## tetragonal ZnMgS2 (P-4m2, No. 115), substitutional aluminum on the zinc site
ML-r²SCAN with HSE06 band edges results
remark: further charges may be stable
(+/0) thermodynamic transition level above the valence band edge: 3.75 eV

## KxAg1−xNbO3 (x = 0.5)/YScO3 on SrTiO3(001)
an ML model of a dielectric-dependent hybrid with spin–orbit coupling results
remark: this method failed a lab check
conduction-band offset (second layer minus the first layer): 3.71 eV

## rhombohedral IrTi3S8 (R-3m, No. 166)
ML-r²SCAN+rVV10 results
bulk elastic modulus: 41.8 GPa

## ZnS1−xTex (x = 0.875)/CdS1−xSex (x = 0.5) on InP0.9375Sb0.0625(110)
ML-HSE06 with spin–orbit coupling results
remark: this method failed a lab check
valence-band offset (first layer minus the second layer): 1.00 eV

## monoclinic TiSrGe2O7(11-1) slab (C2, No. 5), from the bulk band edges
ML-r²SCAN+U results
ionization energy: 7.66 eV

## monoclinic Os10H12HfN6O6 (C2/c, No. 15)
ML-r²SCAN+rVV10 results
estimated E_g: 0.00 eV

## AgGaSeS (Cc), S on Se's site
ML-r²SCAN+rVV10 with HSE06 band edges results
remark: further charges may be stable
(0/−) thermodynamic transition level above the valence band edge: 1.97 eV

## orthorhombic Bi2RuY5(101) slab (Pnma, No. 62)
ML-r2SCAN meta-GGA results
electron work function: 3.21 eV

## Rb4Cu4OCl10 (C2/c)
ML-r2SCAN meta-GGA results
G-modulus: 6.9 GPa

## triclinic In2Y3RbSe6 (P-1, No. 2)
ML-r2SCAN meta-GGA results
high-frequency dielectric constant ε_∞ (r2SCAN): 6.73

## KNbO3/KTaxNb1−xO3 (x = 0.25) on Ba0.5Pb0.5Hf0.75Sn0.25O3(001)
an ML model of a dielectric-dependent hybrid with spin–orbit coupling results
remark: this method failed a lab check
conduction-band offset (second layer minus the first layer): 0.02 eV

## BaTe2(112)/AlAs(110)
ML-r²SCAN+rVV10 results
remark: this method failed a lab check
ideal work of separation (W_sep): 0.69 J/m²

## AlSb(111)B with a RhSi(111) overlayer
ML-r²SCAN+rVV10 with HSE06 band edges results
remark: this method failed a lab check
electron Schottky barrier: 1.11 eV

## In0.9375Ga0.0625As0.5P0.4375Sb0.0625/In0.3125Al0.6875As0.5625Sb0.4375 on InP(001)
ML-HSE06 with spin–orbit coupling results
remark: this method failed a lab check
conduction-band offset (second layer minus the first layer): 0.95 eV

## tetragonal CrZrHfSe2 (I4mm, No. 107)
ML-r²SCAN+D4 results
formation energy per atom: -0.96 eV per atom

## Li2Ti3Fe3Ge5 (C2)
ML-r2SCAN meta-GGA results
bulk elastic modulus: 109 GPa

## Hf0.51B0.49O0.46N0.86 glass
ML-r²SCAN+rVV10 results
remark: a learned potential made the glass
energy of formation: -1.96 eV per atom

## orthorhombic Ti2CaO5 (Pbam, No. 55), substitutional terbium on the calcium site, growth conditions giving the lowest defect formation energy
ML-r²SCAN with HSE06 band edges results
remark: further charges may be stable
formation energy with the Fermi level at midgap: -1.84 eV

## monoclinic Ti2HfO6(20-1) slab (C2/m, No. 12)
ML-r2SCAN meta-GGA results
ionization energy: 7.96 eV

## monoclinic GeSe2 (P2_1/c, No. 14), substitutional nitrogen on the selenium site
ML-r²SCAN+rVV10 with HSE06 band edges results
remark: further charges may be stable
(0/−) thermodynamic transition level above the valence band edge: 0.84 eV

## monoclinic Zr5BN4 (C2/m, No. 12), neutral boron-site vacancy, B-rich limit
ML-r2SCAN meta-GGA results
formation energy: 1.52 eV

## monoclinic Ga2SrO4(001) slab (P2_1, No. 4)
ML-r2SCAN meta-GGA results
ionization energy: 5.54 eV

## monoclinic Mn4N2O7(11-1) slab (C2/c, No. 15), from the bulk band edges
ML-r2SCAN meta-GGA results
ionization energy: 5.00 eV

## W3Zn on amorphous SiO2
ML-r2SCAN meta-GGA results
remark: a learned potential made the glass
unrelaxed W_sep: 0.92 J/m²